Estimates for ideal, clean interfaces

Crystal & Functional & Remark & W_sep [J m⁻²] \\
\hline
I4/mmm TiAl3(101) on Fd-3m MgCu2(111) & ML-estimated r2SCAN+rVV10 & - & 3.21 \\
CaZn₂As₂(101̄1) on an OsAs₂(010) substrate & ML-estimated r2SCAN+rVV10 & - & 0.66 \\
tantalum(110) on a thorium mononitride (111) substrate & ML-estimated r2SCAN+rVV10 & - & 3.38 \\
Hf₃AlN(001) on a SiGe(110) substrate & ML-estimated r2SCAN+rVV10 & this method failed a lab check: work of separation & 2.74 \\